Source of all values: a machine-learned model estimating the named method's output, not calculations or measurements. Some random noise has been added.

The surrogate r2SCAN+rVV10 result for the work of separation (relaxed separated slabs minus the joined interface, per unit area, with the impurity on its preferred side) of an overlayer of Pt(111) on Pt-terminated PtCoO₂(0001) with an amount of carbon equivalent to 0.14 ML at the buried interface (remark: this method has passed no lab check, and failed one on pairs that react) is 4.7 J/m².
System: As on O's site next to interstitial Li in ceria (CeO2) (Fm-3m); functional: surrogate HSE06 hybrid DFT; binding energy (positive if they attract) (between neutral defects): about 2.2 eV.
The table lists the surrogate r2SCAN meta-GGA relaxed work of separation (impurity left on the energetically preferred surface) for the Au(001)/VC(001) boundary decorated with manganese at 13.8 atoms per nm² (remark: not checked against measurements) as 3.10 J/m².
Next is an interstitial gold atom at the interface that Si(001) forms with ScGe (CrB type) (remark: an idealized interface), where surrogate r2SCAN meta-GGA puts the interfacial segregation energy (energy at the preferred interface site, taking the semiconductor interior as zero) at -2.19 eV.
For the interface between Ru(0001) and C-terminated WC(0001) containing 6.8e14 boron atoms per square centimetre (remark: this method has passed no lab check, and failed one on pairs that react), surrogate r2SCAN+rVV10 gives the relaxed work of separation as 3.5 J/m².
With the surrogate HSE06 hybrid DFT functional, the interstitial trapping energy for the vacancy-dopant cluster S3V in Ge after capturing the iron interstitial (remark: all defects neutral) works out to 2.4 eV.
Q: What is the surrogate r2SCAN meta-GGA segregation energy per dopant atom for oxygen at an interstitial site located at the Si(110)/NiSi₂ boundary (remark: an idealized interface)? A: 0.0 eV.
The surrogate HSE06 hybrid DFT data give the binding energy (positive if they attract) (between neutral defects) for a nearest-neighbor B(Si)–Ru(i) pair in diamond cubic Si as 1.3 eV.
The table lists the surrogate HSE06 hybrid DFT Eb for neutral pair from neutral constituents (> 0 is attractive) for the Ti_i–Cr_Ge pair in diamond-cubic Ge as about 2.5 eV.
Turning to a pair made of an interstitial Al atom and Cd at the Si position (Al_{i}–Cd_{Si}) in zinc blende SiGe (F-43m, #216, an ordered alloy), the surrogate HSE06 hybrid DFT E_b for neutral pair from neutral constituents (energy released on pairing) amounts to about 2.27 eV.
In surrogate r2SCAN meta-GGA, the segregation energy per atom (most stable interface position minus a position inside the semiconductor) associated with an interface between Cu (fcc) and Si(110) containing the Ni_i defect (remark: an idealized interface) is about -1.3 eV.
Q: What is the surrogate r2SCAN+rVV10 interfacial work of separation for the Cu(001)/HfSiO₄(101) interface after the addition of chlorine at a dose of 2.6e14 cm^-2 (remark: this method failed a lab check: a work of adhesion's change between two substrates)? A: about 0.5 J/m².
This section concerns the interface between Ta(110) and N-terminated Ta₂N(1̄21̄1) containing sulfur at a dose of 6.9e14 cm^-2 (remark: not checked against measurements), whose work of separation in surrogate r2SCAN meta-GGA is 1.24 J/m².
The surrogate r2SCAN meta-GGA prediction for the best-site segregation energy of an extra manganese atom between lattice sites at the Si(111) face beneath a layer of PdCu₃ (remark: an idealized interface) is about -1.7 eV.
